Estimated by a model fitted to DFT

Crystal	Symmetry	System	Functional	Remark	Result
4H-CSi	-	defect pair of magnesium at the silicon position and boron at the carbon position	ML-predicted DFT-HSE06	shallow levels aren't counted	transition level ε(0/+1) measured from the VBM 0.43 eV
w-AlN	-	defect pair of yttrium at the aluminum position and iron at the aluminum position	ML-predicted DFT-HSE06	shallow levels aren't counted	transition level ε(−1/0) measured from the VBM 3.32 eV
monoclinic ZrO2	P21/c	I on O's site next to Se on O's site	ML-DFT-HSE06	shallow levels aren't counted	transition level ε(+5/+7) measured from the VBM 0.3 eV
diamond cubic Si	Fd-3m	Bi on Si's site next to interstitial Co	surrogate DFT-HSE06	shallow levels aren't counted	transition level ε(0/+1) measured from the VBM 0.83 eV